Surrogate-model predictions

V2B3(010) grown on Ti3SiC2(10-12); ML-predicted r²SCAN+rVV10; ideal work of separation: 4.44 J/m²
LaInO3(100) grown on PbS(110); ML-predicted r²SCAN+rVV10; ideal work of separation: 0.99 J/m²
Bi2Te2S(0001) grown on CaF2(110); ML-predicted r²SCAN+rVV10; ideal work of separation: 0.26 J/m²
GaAs(110) grown on BaMoO4(001); ML-predicted r²SCAN+rVV10; ideal work of separation: 0.56 J/m²
Pm-3m Ti3AlC(110) on Fm-3m Pt(111); ML-predicted r²SCAN+rVV10; ideal work of separation: 6.24 J/m²
Ru2B3(10-12) grown on TiAl(001); ML-predicted r²SCAN+rVV10; ideal work of separation: 5.88 J/m²
Mg(0001) on VC(001) (rock salt structure); ML-predicted r²SCAN+rVV10 (remark: this method has passed no lab check, and failed one on pairs that react); ideal work of separation: 1.88 J/m²
Al4CO4(010) grown on MgO(100); ML-predicted r²SCAN+rVV10; ideal work of separation: 0.71 J/m²
Zr3AlN(001) grown on Ge(100); ML-predicted r²SCAN+rVV10 (remark: this method failed a lab check: work of separation); ideal work of separation: 2.31 J/m²
Nb3B2(110) grown on Cu3Al(100); ML-predicted r²SCAN+rVV10; ideal work of separation: 3.74 J/m²
BAs(100) grown on MgTe2(100); ML-predicted r²SCAN+rVV10; ideal work of separation: 1.17 J/m²
HfMo2(111) grown on MnGa(001); ML-predicted r²SCAN+rVV10; ideal work of separation: 4.53 J/m²
Mo3Ge(100) grown on CaO(100); ML-predicted r²SCAN+rVV10 (remark: this method failed a lab check: work of separation); ideal work of separation: 1.61 J/m²
SiTe2(0001) grown on BAs(111)B; ML-predicted r²SCAN+rVV10 (remark: this method failed a lab check: work of separation); ideal work of separation: 1.03 J/m²
TaO2(100) grown on Ni(111); ML-predicted r²SCAN+rVV10; ideal work of separation: 1.83 J/m²
TaP(001) grown on NdSb(100); ML-predicted r²SCAN+rVV10; ideal work of separation: 2.81 J/m²